{"formula": "orthorhombic GeMn2O6", "sg": "#51", "case": "T = 300 K", "xc": "ML-r2SCAN", "isotopically pure lattice thermal conductivity [W/(m K)]": 40}
{"formula": "cubic La4MgNi", "sg": "#216", "xc": "ML-r2SCAN", "formation energy [eV per atom]": -0.16}
{"formula": "amorphous SiO2/HfO2 with a mixed-oxide dipole layer (50% Ag, 50% Sr, 10.9×10¹⁴ cations/cm²)", "xc": "ML-r2SCAN", "remark": "a learned potential made the glass; this method failed a lab check; the HfO2 is largely crystalline", "threshold shift [V]": -1.169}
{"formula": "orthorhombic Ca2CrGa3", "sg": "#63", "xc": "ML-r2SCAN", "shear modulus [GPa]": 39.7}